Surrogate-model predictions

Compound & Symmetry & System & Theory & Remark & Result \\
\hline
monoclinic HfO2 & P21/c & Lu on Hf's site next to Sn on Hf's site & ML-estimated DFT-HSE06 & shallow levels aren't counted & (1-/3-) defect level above the top of the valence band 4.73 eV \\
wurtzite AlN & P6$_{3}$mc, #186 & carbon-on-nitrogen substitution next to a selenium-on-nitrogen substitution (C$_{\mathrm{N}}$–Se$_{\mathrm{N}}$) & ML-predicted DFT-HSE06 & shallow levels aren't counted & (1+/0) defect level above the top of the valence band 1.4 eV \\